Neural-network predictions for real and hypothetical materials

| compound | space group | case | method | result |
|---|---|---|---|---|
| AgInO₂(011̄2) (R3̄m)/ZrO₂(110) (P2₁/c) interface | - | - | ML-r2SCAN+rVV10 with HSE06 band edges | E_v(film) - E_v(substrate) 0.93 eV |
| rhombohedral Mo₇S₁₆Zr | R3m | (0001) surface plane | ML-r2SCAN+rVV10 | E_surf 0.16 J m-2 |
| rhombohedral AlGeP | R3m | - | ML-r2SCAN | electronic part of the relative permittivity at the r²SCAN level 10.1 |
| tetragonal HfIn₈Yb₂ | P4/mmm | - | ML-r2SCAN | G-modulus 31.6 GPa |
| CsS(011) (Immm)/Sr₂TiO₄(001) (I4/mmm) interface | - | - | ML-r2SCAN+rVV10 with HSE06 band edges | E_v(film) - E_v(substrate) 0.68 eV |
| TiMnIr2 | Fm-3m | - | ML-r2SCAN | bulk modulus 239 GPa |
| CuZn(110) coating on ThO₂(110) (fluorite structure) | - | - | ML-r2SCAN+rVV10 with HSE06 band edges | n-SBH 3.17 eV |
| tantalum in titanium at 500 K | - | - | ML-r2SCAN | Gibbs energy of GB segregation -0.21 eV |